Crystal & Space group & Functional & Electronic permittivity \\
\hline
Mo₂NaO₈Sc & P3̄m1, trigonal & ML-HSE06 & 3.0 \\